According to ML-r2SCAN+rVV10, Li3MgMnN3 (space group R-3) (remark: without LO-TO splitting) has a highest-frequency Γ mode without LO–TO splitting of 791 cm⁻¹.
At the ML-HSE06 level, Ba2MgY3C3O9N3 (space group R3) (remark: without LO-TO splitting) shows a highest-frequency Γ mode without LO–TO splitting of 1750 cm⁻¹.
At the ML-r2SCAN+rVV10 level, ScAs3S6 (space group P21/m) (remark: without LO-TO splitting) shows a highest-frequency Γ mode without LO–TO splitting of 394 cm⁻¹.
According to ML-r²SCAN, Sr7Er7MoF41 (space group P2_1/c) (remark: without LO-TO splitting) has a highest-frequency Γ mode without LO–TO splitting of 565 cm⁻¹.
According to ML-r2SCAN+rVV10, PdPt4S5 (space group Cccm) (remark: without LO-TO splitting) has a highest-frequency Γ mode without LO–TO splitting of 472 cm⁻¹.
According to ML-r²SCAN, TlZnP3O9 (space group Pbcm) (remark: without LO-TO splitting) has a highest-frequency Γ mode without LO–TO splitting of 1330 cm⁻¹.
At the ML-r²SCAN level, MgZnHfO4 (space group Imma) (remark: without LO-TO splitting) shows a highest-frequency Γ mode without LO–TO splitting of 686 cm⁻¹.
According to ML-r²SCAN, Li3Nd3Te2O12 (space group R-3m) (remark: without LO-TO splitting) has a highest-frequency Γ mode without LO–TO splitting of 755 cm⁻¹.
According to ML-r2SCAN+U, BaCo2O4 (space group P2_1/m) (remark: without LO-TO splitting) has a highest-frequency Γ mode without LO–TO splitting of 638 cm⁻¹.
According to ML-r2SCAN+rVV10, SiTe3 (space group P4_1) (remark: without LO-TO splitting) has a highest-frequency Γ mode without LO–TO splitting of 397 cm⁻¹.
According to ML-r2SCAN0, MgSO4·H2O (space group C2/c) (remark: without LO-TO splitting) has a highest-frequency Γ mode without LO–TO splitting of 3392 cm⁻¹.
At the ML-r2SCAN+U level, FeLu3Ti2O10 (space group P2_1) (remark: without LO-TO splitting) shows a highest-frequency Γ mode without LO–TO splitting of 766 cm⁻¹.
According to ML-r²SCAN, C16H13ClINO (space group P-1) (remark: without LO-TO splitting) has a highest-frequency Γ mode without LO–TO splitting of 3104 cm⁻¹.
At the ML-r²SCAN level, Mg4Zr4O11 (space group P1) (remark: without LO-TO splitting) shows a highest-frequency Γ mode without LO–TO splitting of 695 cm⁻¹.
According to ML-r2SCAN+U, Sr3CaCoO6 (space group R-3c) (remark: without LO-TO splitting) has a highest-frequency Γ mode without LO–TO splitting of 567 cm⁻¹.
According to ML-r2SCAN+rVV10, Na9Ta5Pd3Se20 (space group I-43m) (remark: without LO-TO splitting) has a highest-frequency Γ mode without LO–TO splitting of 308 cm⁻¹.
At the ML-r²SCAN level, Ca2TiO(TaO4)2 (space group Cc) (remark: without LO-TO splitting) shows a highest-frequency Γ mode without LO–TO splitting of 926 cm⁻¹.
According to ML-r²SCAN, Ta2Zn2TeO10 (space group I-4) (remark: without LO-TO splitting) has a highest-frequency Γ mode without LO–TO splitting of 843 cm⁻¹.
At the ML-r²SCAN level, CdTaF7 (space group P2_1/m) (remark: without LO-TO splitting) shows a highest-frequency Γ mode without LO–TO splitting of 705 cm⁻¹.
According to ML-r2SCAN+rVV10, CuV2F12 (space group P-1) (remark: without LO-TO splitting) has a highest-frequency Γ mode without LO–TO splitting of 778 cm⁻¹.
According to ML-r2SCAN+U, Al3F8·2H2O (space group P-1) (remark: without LO-TO splitting) has a highest-frequency Γ mode without LO–TO splitting of 3679 cm⁻¹.
According to ML-r2SCAN+rVV10, CsYGeBr6 (space group P312) (remark: without LO-TO splitting) has a highest-frequency Γ mode without LO–TO splitting of 204 cm⁻¹.
According to ML-r2SCAN+U, Ca3Hf4SnO11 (space group Pm) (remark: without LO-TO splitting) has a highest-frequency Γ mode without LO–TO splitting of 760 cm⁻¹.
According to ML-r²SCAN, MgTi3Co3NiO16 (space group Cmmm) (remark: without LO-TO splitting) has a highest-frequency Γ mode without LO–TO splitting of 813 cm⁻¹.